Formula & Space group & Case & Functional & Result \\
\hline
Sn6PSe5 & No. 12 & - & ML-r²SCAN+rVV10 & L* 84.8 \\
VFe4H7O10 & No. 164 & - & ML-r²SCAN+U+rVV10 & Weiss temperature θW -152 K \\
SrAs & P-62m & neutral As vacancy, As-rich & ML-r²SCAN+rVV10 & formation energy without structural relaxation 2.16 eV \\
Li3Cr6Bi3W2O23 & P-1 & - & ML-r²SCAN+U & imaginary part of the interband dielectric function at 0.5 eV 6.7 \\